ML estimates for real and hypothetical materials (not first-principles results).

Formula, Space group, Theory, Largest longitudinal piezoelectric stress constant [C m⁻²]
F₇K₃Mg₂, C2, ML-r2SCAN+U and HSE06, 0.16
Mn₂S₂Te₃Zn₃, Amm2, ML-r2SCAN+rVV10 and r2SCAN, 0.10
Tl3SbS3, R3m, ML-r2SCAN+rVV10 and r2SCAN, 0.41
Cd₂S₃Se₁₀Zn₁₁, Imm2, ML-r2SCAN+rVV10 and r2SCAN, 0.08
RhTi23O48, Cm, ML-r2SCAN+U and HSE06, 0.61
Nb₂O₈ZnZr, P2, ML-r²SCAN, 2.06
In₃Se₄SmTe₂, P2₁, ML-r2SCAN+rVV10 and r2SCAN, 0.26
Zn3TeSeSO4, P21, ML-r2SCAN+rVV10 and r2SCAN, 0.40
Ag₂CdS₄Si, I4̄2m, ML-r²SCAN, 0.35
AgInGeS4, I-4, ML-r2SCAN+rVV10 and r2SCAN, 0.29
lanthanum niobate (LaNbO₄), Cmc2₁, ML-r²SCAN, 3.34
Al₂O₅, Cc, ML-r2SCAN+rVV10 and r2SCAN, 0.59
K₃Se₄Ta, I4̄3m, ML-r2SCAN+rVV10 and r2SCAN, 0.33
Li₃Mg₂P₃Zn, F4̄3m, ML-r²SCAN, 0.36
Al₃CaO₇Sc, P2₁, ML-r²SCAN, 0.93
Al₂AsP, I4̄2d, ML-r²SCAN, 0.03
Cd₂O₇PV, Cm, ML-r²SCAN, 1.91
LaRbSe₄Sn, P2₁, ML-r2SCAN+rVV10 and r2SCAN, 0.34
HfO₁₆V₄Zn₂Zr, P2, ML-r²SCAN, 0.30
Al₂Se₅Te₃Zr, P312, ML-r2SCAN+rVV10 and r2SCAN, 0.18
Ir₂O₉Sr₅, P321, ML-r²SCAN, 0.03
AsCdGaS, R3m, ML-r²SCAN, 0.14
As₂In₃LiSe₂, P4̄m2, ML-r²SCAN, 0.11
ORaSeSr, Pca2₁, ML-r2SCAN+rVV10 and r2SCAN, 0.67